Surrogate-model predictions

film of Fd-3m HfW2(111) on Fm-3m ThN(111)
functional: ML-r²SCAN+rVV10
work of separation W_sep: 3.76 J/m²

film of Cmcm YGe3(010) on P21/c Ca3WO6(001)
functional: ML-r²SCAN+rVV10
remark: this method failed a lab check: work of separation
work of separation W_sep: 2.16 J/m²

film of I4/mcm Ta2Si(101) on P-3m1 SrZn2P2(10-11)
functional: ML-r²SCAN+rVV10
remark: this method failed a lab check: work of separation
work of separation W_sep: 1.88 J/m²

film of Fm-3m Co(111) on Fm-3m InTe(100)
functional: ML-r²SCAN+rVV10
work of separation W_sep: 1.84 J/m²

film of I4/mmm SrGa4(112) on Pm-3m LiTl(110)
functional: ML-r²SCAN+rVV10
work of separation W_sep: 1.14 J/m²

Fm-3m Al(111) on Pm-3m Ca3BiN(100)
functional: ML-r²SCAN+rVV10
remark: this method failed a lab check: work of separation
work of separation W_sep: 1.35 J/m²

Cmcm NiB(111) on R-3m RbLuSe2(10-14)
functional: ML-r²SCAN+rVV10
remark: this method failed a lab check: work of separation
work of separation W_sep: 0.68 J/m²

Pm-3m PrCd(111) on P-6m2 WN(0001)
functional: ML-r²SCAN+rVV10
work of separation W_sep: 3.91 J/m²

film of P63/mmc Ti2InN(0001) on F-43m BN(110)
functional: ML-r²SCAN+rVV10
remark: this method failed a lab check: work of separation
work of separation W_sep: 3.82 J/m²

P-3m1 ZrTe2(0001) on R-3m RbSmS2(11-20)
functional: ML-r²SCAN+rVV10
remark: this method failed a lab check: work of separation
work of separation W_sep: 0.32 J/m²

film of Pm-3m HoRh(110) on Cmme Pb2OClF(010)
functional: ML-r²SCAN+rVV10
remark: this method failed a lab check: work of separation
work of separation W_sep: 1.16 J/m²

film of P-3m1 SnS2(0001) on F-43m CdTe(110)
functional: ML-r²SCAN+rVV10
work of separation W_sep: 0.18 J/m²